* YSc2Zn6Ag24 intermetallic in I4/mmm: ML-r2SCAN absorptive part of the interband relative permittivity at 0.5 eV 145